Estimates, from a fitted model

# ML-estimated enthalpy of formation [eV atom⁻¹]; ML-estimated thermal conductivity k [W m⁻¹ K⁻¹]; ML-estimated thermal expansion coefficient [10⁻⁶/K]; ML-estimated Debye temperature [K]; ML-estimated volume per atom [Å³]
I5Pb3 -0.59, 0.55, 28.6, 100, 41
AgS2 -0.09, 9.1, 15.9, 240, 19.6
FNi -1.41, 32.3, 15.1, 390, 10.9
YS2 -2.00, 2.88, 13.0, 350, 20
Pnma BiO0.72Se0.28I -0.80, 0.72, 22.1, 140, 27
ErH3 -0.62, 6.7, 13.2, 420, 9.2
Se3Tl5 -0.32, 0.87, 22.1, 99, 29
S4Y3 -2.36, 3.90, 12.5, 330, 22